Predictions of a model fitted to DFT for known or invented materials

We ran ML-r²SCAN on Fe3Cu3As3PO16 (R3) and found that its K_0 is 135 GPa. We ran ML-r2SCAN+rVV10 on RbHoS2(10-14) with a Xe(100) overlayer (remark: this method failed a lab check) and found that its ideal work of separation (W_sep) is 0.15 J/m^2. We ran ML-r²SCAN on FeSeI (Fdd2) and found that its valence-band hole effective mass is 2.37 m_0. We ran ML-r²SCAN on Ca7Mg3Zn2Ga4Ag4 (P4/mmm) and found that its predicted electronic band gap is 0.00 eV.